Estimates, from a fitted model

For each compound: ML-estimated bandgap [eV]; ML-estimated highest phonon frequency ω_max [cm^-1]
Na2CdSiSe4, 2.72 430
NiI1.84Br0.16, 1.99 240
barium gallium oxide Ba4Ga6O13, 4.66 780
GdBiW2O9, 3.49 920
Rb4SrSi3Se9, 2.73 480
potassium sodium arsenide K3Na3As2, 0.89 170
zinc tin sulfide ZnSn2S5, 2.03 370
Al0.9Ga0.1PS4 (P222), 3.22 630